Surrogate-model predictions

RbO (011) [Immm] with an InAs (110) [F-43m] overlayer by surrogate r²SCAN+rVV10 => work of separation 0.3 J/m²
Ba2ZrO4 (001) [I4/mmm] with a Pb (100) [Fm-3m] overlayer by surrogate r²SCAN+rVV10 (remark: this method failed a lab check: work of separation) => work of separation 0.5 J/m²
Im-3m Mo(100) on P63/mmc Ti3Al(0001) by surrogate r²SCAN+rVV10 => work of separation 4.6 J/m²
Nb5B6 (010) [Cmmm] with an Au (100) [Fm-3m] overlayer by surrogate r²SCAN+rVV10 => work of separation 3.7 J/m²
Pm-3m TiRu(100) on Pm-3m Ni3Si(100) by surrogate r²SCAN+rVV10 => work of separation 5 J/m²
PbBrF (001) [P4/nmm] with a ScSb (100) [Fm-3m] overlayer by surrogate r²SCAN+rVV10 (remark: this method failed a lab check: work of separation) => work of separation 0.6 J/m²
Li2PdO2 (011) [Immm] with a SrZrN2 (10-14) [R-3m] overlayer by surrogate r²SCAN+rVV10 => work of separation 0.8 J/m²
Ba3As2O8 (01-12) [R-3m] with a Pd20Te7 (01-12) [R-3] overlayer by surrogate r²SCAN+rVV10 (remark: this method failed a lab check: work of separation) => work of separation 0.8 J/m²
MnPt (001) [P4/mmm] with a LaNi2 (100) [Fd-3m] overlayer by surrogate r²SCAN+rVV10 => work of separation 3.3 J/m²
TeO2 (101) [P41212] with a Bi (01-12) [R-3m] overlayer by surrogate r²SCAN+rVV10 (remark: this method failed a lab check: work of separation) => work of separation 0.4 J/m²
Ti3AlN (110) [Pm-3m] with a Fe3Al (110) [Fm-3m] overlayer by surrogate r²SCAN+rVV10 => work of separation 4.1 J/m²
LaPt2 (111) [Fd-3m] with a Co2Si (001) [Pnma] overlayer by surrogate r²SCAN+rVV10 => work of separation 3.3 J/m²
AlInAs2 (001) [P-4m2] [zincblende (100)] with a LiH (100) [Fm-3m] overlayer by surrogate r²SCAN+rVV10 => work of separation 0.5 J/m²
KMgH3 (110) [Pm-3m] with a Sr3Ti2O7 (001) [I4/mmm] overlayer by surrogate r²SCAN+rVV10 => work of separation 0.5 J/m²
Fm-3m Co2FeAl(100) on P63/mmc Ti(10-11) by surrogate r²SCAN+rVV10 => work of separation 5.7 J/m²
TaB (001) [Cmcm] with a Ti (0001) [P63/mmc] overlayer by surrogate r²SCAN+rVV10 => work of separation 5.4 J/m²
LiI (110) [Fm-3m] with a CrO2 (100) [P42/mnm] overlayer by surrogate r²SCAN+rVV10 (remark: this method failed a lab check: work of separation) => work of separation 0.7 J/m²
LiC (101) [Immm] with a Cr3C2 (001) [Pnma] overlayer by surrogate r²SCAN+rVV10 (remark: this method failed a lab check: work of separation) => work of separation 2.3 J/m²
TiGe2 (010) [Fddd] with a RuAl (111) [Pm-3m] overlayer by surrogate r²SCAN+rVV10 => work of separation 4.2 J/m²
WC (10-10) [P-6m2] with a ZrIr3 (110) [Pm-3m] overlayer by surrogate r²SCAN+rVV10 => work of separation 5.3 J/m²
Ru2Si (100) [Pnma] with a ScGe (010) [Cmcm] overlayer by surrogate r²SCAN+rVV10 => work of separation 4 J/m²
YTaO4 (001) [P2/c] with a ZnS (10-10) [P63mc] [4H polytype] overlayer by surrogate r²SCAN+rVV10 => work of separation 0.6 J/m²
Ta2B (001) [I4/mcm] with a MnAl (001) [P4/mmm] overlayer by surrogate r²SCAN+rVV10 => work of separation 4.8 J/m²
Pbcn CaNb2O6(010) on C2/c BiVO4(010) by surrogate r²SCAN+rVV10 => work of separation 1.6 J/m²
Na2S (110) [Fm-3m] with a ThNiSn (100) [F-43m] overlayer by surrogate r²SCAN+rVV10 => work of separation 0.8 J/m²
SnSe2 (0001) [P-3m1] with a TiSe (10-10) [P63/mmc] overlayer by surrogate r²SCAN+rVV10 (remark: this method failed a lab check: work of separation) => work of separation 0.3 J/m²
Cu (110) [Fm-3m] with a Mo2GaC (10-10) [P63/mmc] overlayer by surrogate r²SCAN+rVV10 => work of separation 2.2 J/m²
LaBO3 (011) [Pnma] with a ZrSi (001) [Cmcm] overlayer by surrogate r²SCAN+rVV10 (remark: this method failed a lab check: work of separation) => work of separation 1.3 J/m²
P63/mmc Hf(0001) on P6/mmm ZrB2(11-20) by surrogate r²SCAN+rVV10 => work of separation 4.8 J/m²
AgGaTe2 (101) [I-42d] with a RbDyO2 (10-14) [R-3m] overlayer by surrogate r²SCAN+rVV10 => work of separation 0.5 J/m²
SrY2O4 (101) [Pnma] with a B6P (10-11) [R-3m] overlayer by surrogate r²SCAN+rVV10 => work of separation 1.9 J/m²
P63/mmc Hf(0001) on F-43m CdTe(111)B by surrogate r²SCAN+rVV10 (remark: this method failed a lab check: work of separation) => work of separation 2.2 J/m²